# Approximate values from a learned model for materials that may not exist

VFeCo₄Si₂ (space group P-6) by ML-HSE → estimated bandgap energy 0.00 eV
Bi₂Lu₄O₉(011) slab (space group Pbam), from the bulk band edges by ML-HSE → ionisation energy 5.95 eV